Machine-learning estimates, not calculations

crystal & theory & remark & W$_{sep}$ [J/m2] \\
\hline
Fm-3m Co$_2$FeAl(110)/P2$_1$/m Bi$_2$In$_4$S$_9$(100) interface & ML-r²SCAN+rVV10 & this method failed a lab check: work of separation & 1.34 \\
Pm-3m CoGa(110)/Fm-3m CaF$_2$(110) interface & ML-r²SCAN+rVV10 & this method failed a lab check: work of separation & 0.61 \\
P6$_3$/mmc Pt$_2$B(10-10)/Pm-3m BaNbO$_3$(111) interface & ML-r²SCAN+rVV10 & - & 3.53 \\
P4$_2$/mnm MoO$_2$(100)/Pm-3m Cu$_3$Au(110) interface & ML-r²SCAN+rVV10 & - & 1.29 \\
P6$_2$22 TaGe$_2$(0001)/P-3m1 CaCd$_2$P$_2$(0001) interface & ML-r²SCAN+rVV10 & this method failed a lab check: work of separation & 1.33 \\
F-43m GaAs(110)/Cmcm BaPdS$_2$(010) interface & ML-r²SCAN+rVV10 & - & 0.47 \\
P6/mmm ZrB2(10-11) on Fm-3m KBr(110) & ML-r²SCAN+rVV10 & this method failed a lab check: work of separation & 0.59 \\
Fm-3m TiC(100)/Im-3m W(100) interface & ML-r²SCAN+rVV10 & - & 6.27 \\
P-4m2 InGaP$_2$(100) [zincblende (110)]/Pnma SrSnO$_3$(001) interface & ML-r²SCAN+rVV10 & - & 1.49 \\
film of Fm-3m Na₂Se(111) on I222 Ag₂BaSnSe₄(010) & ML-r²SCAN+rVV10 & - & 0.22 \\
P6/mmm AlB$_2$(10-12)/F-43m InP(110) interface & ML-r²SCAN+rVV10 & this method failed a lab check: work of separation & 1.18 \\
Cmcm SrSn(001)/Fm-3m LaTe(100) interface & ML-r²SCAN+rVV10 & - & 0.9 \\